However they are worded, all statements below give machine-learned estimates of the named method's results, not calculations or measurements. Some random noise has been added.

In ML-r2SCAN, the best-site segregation energy (interface minus semiconductor interior) associated with Ge on the Si sublattice at the buried interface of Hf5Ge3-covered Si(111) (remark: an idealized interface) is -0.2 eV.
If ML-HSE06 is used for a pair of adjacent defects in SiGe, ordered as zinc blende (the real alloy is random) comprising an extra Nb atom between lattice sites and the Na_Ge substitutional defect, the resulting pairing energy (isolated neutral defects minus neutral pair, positive if bound) is 2.5 eV.
For the segregation energy per atom (most stable interface position minus a position inside the semiconductor) for C at a site normally held by Si in the interfacial region of Er5Si3/Si(001) (remark: an idealized interface), the ML-r2SCAN value is -1.2 eV.
For the Cl interstitial bound to the In3V complex in silicon, the trapping energy (energy released when the neutral cluster binds one more neutral interstitial) expected from ML-HSE06 is 4.1 eV.
The short answer is that the ML-HSE06 interstitial binding energy (relative to the existing neutral cluster and a distant neutral interstitial, positive if bound) for Si containing interstitial Ta attached to a vacancy with four Mg on neighbouring lattice sites is 2.4 eV.
Method: ML-r2SCAN; property: interface segregation energy (lowest-energy interface site minus semiconductor bulk site); structure: a single Al interstitial sitting between the Rh2Sn film and the Si(111) surface (remark: an idealized interface); value: about -2.69 eV.
Q: What is the ML-HSE06 incremental binding energy (separate cluster and interstitial minus the combined complex, all neutral) for the Ga3V cluster in Ge (Fd-3m) with one Cr atom in an interstitial position attached? A: 2.35 eV.
The ML-r2SCAN+rVV10 functional places the relaxed interfacial work of separation for Au(001) bonded to MoO2(010) (tugarinovite structure) with Si at a dose of 4.3e14 cm^-2 in between (remark: this method has passed no lab check, and failed one on pairs that react) at 1.0 J/m².
We report the ML-r2SCAN minimum segregation energy (interface minus semiconductor interior, at the most favourable site) for the NiSi/Ge(111) heterointerface hosting an extra W atom between lattice sites (remark: an idealized interface) as -2.2 eV.
Within the ML-r2SCAN+rVV10 approximation, the work of separation for the Cd(0001)/lithium niobate-type LiNbO3(11-20) junction incorporating 1.1e15 H atoms per square centimetre (remark: this method failed a lab check: a work of adhesion's change between two substrates) takes the value 0.5 J/m².
For substitutional Sn at the plane of contact between Hf2Cu and Si(001) (remark: an idealized interface), the interfacial segregation energy (energy at the preferred interface site, taking the semiconductor interior as zero) at the ML-r2SCAN level of theory is about -0.4 eV.
Estimated defect binding energy (pair and separate parts all uncharged, positive means bound) for the first-neighbour pair formed by the Sb_O substitutional defect and Nb on the La sublattice in hexagonal La2O3 (ML-HSE06): 3.6 eV.
As for a single Si atom replacing O with the Sc interstitial as its nearest neighbour in α-Al2O3, the complex binding energy (sum of the two neutral formation energies minus that of the neutral pair) with ML-HSE06 comes out at 5.30 eV.
The predicted work of separation (relaxed, with the impurity staying on whichever surface gives the lower energy) for Zn(0001) on Ga2O3(100) (β-gallia structure) with C at an areal density of 12.3 nm^-2 trapped beneath the film (remark: not checked against measurements), using ML-r2SCAN, is 0.13 J/m².
Applied to Pb-ended PbTiO3(100) (tetragonal perovskite structure) coated with Re(0001), with 0.50 ML of F at the boundary (remark: not checked against measurements), ML-r2SCAN gives the relaxed work of adhesion as 0.6 J/m2.
Going by ML-HSE06, the pair binding strength (energy by which the neutral pair lies below its separate neutral constituents) for an extra Ta atom between lattice sites as a nearest neighbour of Re on the Si sublattice in SiGe should be 2.59 eV.
We report the ML-r2SCAN interface segregation energy (referenced to the dopant inside the semiconductor, negative if the best interface site attracts it) for an interstitial Ni atom located at the Si(111)/V3Sn boundary (remark: an idealized interface) as -1.8 eV.
In the ML-r2SCAN description of an extra Pd atom between lattice sites at the interface between TaGe2 and Si(001) (remark: an idealized interface), the energy of segregation (dopant at the optimal interface site minus dopant in the semiconductor) is -1.9 eV.
